# A fitted model's guesses for known or invented materials

ML-r²SCAN+U run on F₄Fe₉Ni₃O₂₆V₆ [#8] (remark: without LO-TO splitting) finished: top zone-centre optical mode = 816 cm-1
ML-HSE run on KTlSe3 [Cmc21] finished: predicted E_gap = 1.04 eV
ML-r²SCAN+rVV10 run on cubic LaMg(100)/tetragonal HfSiO₄(110) interface (remark: this method failed a lab check) finished: work of separation = 1.24 J/m2
ML-r²SCAN+rVV10 run on SrY2Se2S2 [Pnma], (001) surface finished: IP = 5.98 eV
ML-r²SCAN run on scandium vanadium carbide (Sc₆V₁₀C₁₅) [#229] finished: modulus of elasticity in shear = 174 GPa
ML-r²SCAN+U+rVV10 run on bismuth nickel rhodium oxide (BiNi₂RhO₆) [#4] finished: predicted E_gap = 0.05 eV
an ML model of the study of adsorption in HSE06 (starting from r²SCAN's structures) run on boron suboxide (B₆O) [#166], (10-14) face finished: HSE06 adsorption energy of O = -0.55 eV
ML-HSE run on zirconium cobalt silicide (Zr₆CoSi₂) [#189] finished: predicted E_gap = 0.00 eV
an ML model of a dielectric-dependent hybrid+SOC run on interface of Pb₀.₅Sr₀.₅HfO₃ with Pb₀.₅Sr₀.₅TiO₃, pseudomorphic on BaSnO₃(001) (remark: this method failed a lab check) finished: conduction band offset ΔE_c (positive if lower in Sr₀.₅Pb₀.₅HfO₃) = -1.60 eV
an ML model of the study of adsorption in HSE06+D4 (starting from r²SCAN+D4's structures) run on intermetallic AgAu₅(20-1) slab [#8] finished: E_ads(H) from HSE06+D4 = 0.04 eV
ML-r²SCAN run on calcium titanium nitride (Ca₉Ti₄N₁₄) [#2], (011) face finished: surface energy σ = 1.04 J/m2
ML-r²SCAN run on intermetallic V₄Co₅Pd [#123] finished: bulk elastic modulus = 192 GPa